Estimates for ideal, clean interfaces

- Cmcm CsCuO (110) covered by I4/mcm Ta₂Si (112): ML-r²SCAN+rVV10 (remark: this method failed a lab check: work of separation) work of interfacial separation 1.08 J/m²
- P6̄2m Pt₂Ge (101̄1) covered by Pnma Nb₂C (100): ML-r²SCAN+rVV10 work of interfacial separation 4.14 J/m²
- Ru (0001) on zircon-structured HfSiO₄ (100): ML-r²SCAN+rVV10 (remark: this method failed a lab check: a work of adhesion's change between two substrates) work of separation (WoS) 0.99 J/m²
- Fm-3m Co2FeAl(110) on P4132 Ta3Al2C(110): ML-r²SCAN+rVV10 work of interfacial separation 3.82 J/m²
- Pm-3m RuAl(100) on P4/nmm SrTiN2(001): ML-r²SCAN+rVV10 (remark: this method failed a lab check: work of separation) work of interfacial separation 2.11 J/m²
- P2₁/m HfS₃ (001) covered by Pnma HfSi (210): ML-r²SCAN+rVV10 (remark: this method failed a lab check: work of separation) work of interfacial separation 0.93 J/m²
- Rh (111) on TiSi₂ (010) (C49 type): ML-r²SCAN+rVV10 (remark: this method has passed no lab check, and failed one on pairs that react) work of separation (WoS) 4.88 J/m²
- P-6m2 MoC(10-11) on P42/mnm TiO2(100): ML-r²SCAN+rVV10 (remark: this method failed a lab check: work of separation) work of interfacial separation 1.67 J/m²
- Pm3̄m FeRh (100) covered by Fddd TiGe₂ (111): ML-r²SCAN+rVV10 work of interfacial separation 3.04 J/m²
- R3m InSe (0001) covered by I4/m Zr₅Te₄ (100): ML-r²SCAN+rVV10 (remark: this method failed a lab check: work of separation) work of interfacial separation 0.23 J/m²
- I4/mmm TiH₂ (101) covered by Cmcm ScGe (001): ML-r²SCAN+rVV10 work of interfacial separation 1.77 J/m²
- F4̄3m AlAs (100) covered by Fd3̄m CoAl₂O₄ (100): ML-r²SCAN+rVV10 work of interfacial separation 2.92 J/m²
- P6₃mc MgTe (101̄0) covered by P6̄m2 MoP (101̄1): ML-r²SCAN+rVV10 (remark: this method failed a lab check: work of separation) work of interfacial separation 1.23 J/m²
- I4/mcm CoSn2(100) on Cmcm BaPdS2(110): ML-r²SCAN+rVV10 (remark: this method failed a lab check: work of separation) work of interfacial separation 0.74 J/m²
- Fm3̄m Li₂Se (111) covered by Fm3̄m Ir (111): ML-r²SCAN+rVV10 (remark: this method failed a lab check: work of separation) work of interfacial separation 1.04 J/m²
- Fm-3m Co2MnSi(111) on Fd-3m NdMg2(111): ML-r²SCAN+rVV10 work of interfacial separation 3.2 J/m²
- R3̄c PrAlO₃ (011̄2) covered by I4/mmm NbGa₃ (001): ML-r²SCAN+rVV10 (remark: this method failed a lab check: work of separation) work of interfacial separation 1.44 J/m²
- Ama2 Sr₂SnS₄ (010) covered by I4/m Nb₅Te₄ (100): ML-r²SCAN+rVV10 (remark: this method failed a lab check: work of separation) work of interfacial separation 0.67 J/m²
- I4/mcm CuAl₂ (211) covered by P6₃/mmc Mg (0001): ML-r²SCAN+rVV10 work of interfacial separation 1.74 J/m²
- Ca (001) on Ti-terminated 312 MAX-structured Ti₃AlC₂ (0001): ML-r²SCAN+rVV10 (remark: this method has passed no lab check, and failed one on pairs that react) work of separation (WoS) 1.98 J/m²
- R32 Ni3S2(10-11) on Pnnm In4Se3(100): ML-r²SCAN+rVV10 (remark: this method failed a lab check: work of separation) work of interfacial separation 1.02 J/m²
- P6₃/mmc LaSeF (101̄2) covered by Pmmn RuB₂ (110): ML-r²SCAN+rVV10 (remark: this method failed a lab check: work of separation) work of interfacial separation 1.3 J/m²
- Im-3m Nb(110) on Pmn21 Cu2ZnSiS4(010): ML-r²SCAN+rVV10 (remark: this method failed a lab check: work of separation) work of interfacial separation 1.95 J/m²
- Fm3̄m Na₂S (111) covered by Pnma PtSi (101): ML-r²SCAN+rVV10 (remark: this method failed a lab check: work of separation) work of interfacial separation 0.66 J/m²